Estimates for ideal, clean interfaces

Ni$_3$Sn$_4$(001) (C2/m) on top of dititanium oxide (01$\bar{1}$1) (P$\bar{3}$m1)
functional: surrogate r²SCAN+rVV10
interfacial work of separation: 2.69 J m⁻²

potassium azide (112) (I4/mcm) on top of sodium chloride (100) (Fm$\bar{3}$m)
functional: surrogate r²SCAN+rVV10
interfacial work of separation: 0.26 J m⁻²

tantalum nitride (10$\bar{1}$0) (P$\bar{6}$2m) on top of magnesium titanate (0001) (R$\bar{3}$)
functional: surrogate r²SCAN+rVV10
remark: this method failed a lab check: work of separation
interfacial work of separation: 2.37 J m⁻²

Pm-3m Ti3AlC(110) on Pa-3 PdAs2(100)
functional: surrogate r²SCAN+rVV10
interfacial work of separation: 3.66 J m⁻²

dicobalt boride (101) (I4/mcm) on top of zirconium trialuminide (001) (I4/mmm)
functional: surrogate r²SCAN+rVV10
interfacial work of separation: 4.21 J m⁻²

LiPb(10$\bar{1}$1) (R$\bar{3}$m) on top of gadolinium titanate (100) (Fd$\bar{3}$m)
functional: surrogate r²SCAN+rVV10
remark: this method failed a lab check: work of separation
interfacial work of separation: 1.53 J m⁻²

CuAu(110) (P4/mmm) on top of Ta$_2$AlC(0001) (P6$_3$/mmc)
functional: surrogate r²SCAN+rVV10
interfacial work of separation: 4.53 J m⁻²

Cu$_3$Al(100) (Pmmn) on top of CoGa(111) (Pm$\bar{3}$m)
functional: surrogate r²SCAN+rVV10
interfacial work of separation: 3.41 J m⁻²

holmium monosulfide (100) (Fm$\bar{3}$m) on top of BST50(110) (I4mm) [perovskite (100)]
functional: surrogate r²SCAN+rVV10
remark: this method failed a lab check: work of separation
interfacial work of separation: 2.63 J m⁻²

cobalt(0001) (P6$_3$/mmc) on top of titanium trialuminide (001) (I4/mmm)
functional: surrogate r²SCAN+rVV10
interfacial work of separation: 4.17 J m⁻²

palladium thiophosphate (0001) (P$\bar{3}$m1) on top of erbium oxyselenide (0001) (P$\bar{3}$m1)
functional: surrogate r²SCAN+rVV10
interfacial work of separation: 0.24 J m⁻²

Cu$_3$Au(111) deposited on CuAl2-type dimolybdenum boride (101)
functional: surrogate r²SCAN+rVV10
remark: this method has passed no lab check, and failed one on pairs that react
interfacial work of separation: 3.49 J m⁻²

Zr$_5$Al$_3$C(10$\bar{1}$0) (P6$_3$/mcm) on top of TiPtGe(100) (F$\bar{4}$3m)
functional: surrogate r²SCAN+rVV10
remark: this method failed a lab check: work of separation
interfacial work of separation: 3.04 J m⁻²

zirconium trialuminide (001) (I4/mmm) on top of NdZn(110) (Pm$\bar{3}$m)
functional: surrogate r²SCAN+rVV10
interfacial work of separation: 2.34 J m⁻²

PdGa(100) (P2$_1$3) on top of germanium(111) (Fd$\bar{3}$m)
functional: surrogate r²SCAN+rVV10
remark: this method failed a lab check: work of separation
interfacial work of separation: 1.89 J m⁻²

Zr$_5$Si$_3$(10$\bar{1}$0) (P6$_3$/mcm) on top of Bi$_2$TeO$_6$(010) (Cmce)
functional: surrogate r²SCAN+rVV10
remark: this method failed a lab check: work of separation
interfacial work of separation: 5.47 J m⁻²